Estimated by a model fitted to DFT

Ta-terminated TaN(0001) (tungsten carbide structure) with a Ce(111) overlayer | ML-estimated r²SCAN+rVV10 (remark: this method has passed no lab check, and failed one on pairs that react) | work of interfacial separation per unit area 3.6 J m-2
normal spinel MgIn<sub>2</sub>S<sub>4</sub>(100)/hexagonal GaN(11-20) stack | ML-estimated r²SCAN+rVV10 | interface separation energy 0.9 J m-2
Pm-3m TbMg(100) on Pnma YScO3(100) | ML-estimated r²SCAN+rVV10 (remark: this method failed a lab check: work of separation) | interface separation energy 1.9 J m-2
orthorhombic Cr<sub>3</sub>C<sub>2</sub>(001)/cubic AlSb(100) stack | ML-estimated r²SCAN+rVV10 (remark: this method failed a lab check: work of separation) | interface separation energy 2.4 J m-2
cubic GaN(110)/rhombohedral RbSmO<sub>2</sub>(10-14) stack | ML-estimated r²SCAN+rVV10 | interface separation energy 0.8 J m-2
double perovskite Ca<sub>3</sub>WO<sub>6</sub>(010)/cubic AlAs(110) stack | ML-estimated r²SCAN+rVV10 | interface separation energy 1.9 J m-2
BeAl<sub>2</sub>O<sub>4</sub>(100) (olivine type) with a TiAl(101) overlayer | ML-estimated r²SCAN+rVV10 (remark: this method failed a lab check: a work of adhesion's change between two substrates) | work of interfacial separation per unit area 1.9 J m-2
monoclinic Ni<sub>3</sub>Sn<sub>4</sub>(100)/hexagonal BaAg<sub>5</sub>(11-21) stack | ML-estimated r²SCAN+rVV10 | interface separation energy 2 J m-2
R-3m Ba3V2O8(01-12) on R-3m KLaTe2(10-14) | ML-estimated r²SCAN+rVV10 | interface separation energy 0.5 J m-2
rutile-type IrO<sub>2</sub>(110)/cubic MgSe<sub>2</sub>(110) stack | ML-estimated r²SCAN+rVV10 (remark: this method failed a lab check: work of separation) | interface separation energy 2.5 J m-2
P2/c InTaO4(010) on P212121 ZnO2H2(101) | ML-estimated r²SCAN+rVV10 | interface separation energy 1 J m-2
Fm-3m Rh2P(100) on Pa-3 CuS2(110) | ML-estimated r²SCAN+rVV10 | interface separation energy 3.5 J m-2
cubic Na<sub>2</sub>Se(111)/orthorhombic CaSnO<sub>3</sub>(010) stack | ML-estimated r²SCAN+rVV10 | interface separation energy 1.1 J m-2
orthorhombic GdScO<sub>3</sub>(001)/orthorhombic Ge<sub>2</sub>ON<sub>2</sub>(110) stack | ML-estimated r²SCAN+rVV10 | interface separation energy 1.8 J m-2
cubic ZrOS(110)/cubic Si(110) stack | ML-estimated r²SCAN+rVV10 | interface separation energy 1.6 J m-2
CaFe2O4-type SrY<sub>2</sub>O<sub>4</sub>(001)/rhombohedral GeTe(11-20) stack | ML-estimated r²SCAN+rVV10 | interface separation energy 0.8 J m-2